Predictions of a model fitted to DFT for materials that may not exist.

| Crystal | Space group | Case | Theory | Remark | Result |
|---|---|---|---|---|---|
| ordered CaTe<sub>0.8</sub>S<sub>0.2</sub> | I-4m2 | - | ML-r²SCAN and r²SCAN+rVV10 | - | static dielectric constant ε<sub>0</sub> 7.8 |
| TaNbV14S29 | P-1 | Br on S's site | ML-DFT-HSE06 | further charges may be stable | (+/0) CTL above the VBM 0.66 eV |
| amorphous As oxynitride with 11% N | - | - | ML-DFT-r2SCAN | a learned potential made the glass | estimated E<sub>g</sub> (with band tails) 2.75 eV |
| amorphous Si36Sn42Te22 | - | - | ML-r²SCAN+rVV10 | a learned potential made the glass | energy of formation 0.11 eV atom⁻¹ |
| Nb5P4 | I4/m | - | ML-DFT-r2SCAN | - | plasma frequency ω<sub>p</sub> 3.02 eV |
| WIr on BAs(001) | - | - | ML-r²SCAN with HSE06 band edges | this method failed a lab check | φ<sub>Bn</sub> 1.34 eV |
| TiZr<sub>2</sub>N(111) surface | P4/nmm | - | ML-RPBE | - | adsorption energy of atomic hydrogen at the GGA-RPBE level -1.15 eV |
| CrSe<sub>3</sub> | P2<sub>1</sub>/c | - | ML-DFT-HSE06 | - | estimated bandgap energy 1.14 eV |
| Mg<sub>2</sub>Te<sub>2</sub>MoWO<sub>12</sub> | P2<sub>1</sub> | - | ML-r²SCAN+U | - | compression modulus 56 GPa |
| Zr4Si8Ag2Ir3Rh3 | R32 | - | ML-DFT-r2SCAN | - | plasma frequency ω<sub>p</sub> 2.60 eV |
| silver niobium oxide | P2<sub>1</sub>/c | Ag–Nb antisite pair, charge: 0 | ML-DFT-r2SCAN | - | energy required to interchange two atoms on nearby lattice sites 2.51 eV |
| Li<sub>2</sub>KVF<sub>6</sub> | P1 | - | ML-DFT-HSE06 | - | estimated bandgap energy 3.66 eV |
| Co4Rh | C2/c | (001) surface | ML-r²SCAN+rVV10 | - | workfunction 4.69 eV |
| Ti19Ge2S36 | P-3m1 | - | ML-DFT-HSE06 | - | estimated bandgap energy 0.00 eV |
| Sr<sub>3</sub>Au gate on HfSiO<sub>4</sub> | - | - | ML-DFT-r2SCAN | a learned potential made the glass; this method failed a lab check | eWF 3.66 eV |
| Fe<sub>57</sub>Hf<sub>8</sub>Ni<sub>35</sub> glass | - | - | ML-DFT-r2SCAN | a learned potential made the glass | energy of formation 0.00 eV atom⁻¹ |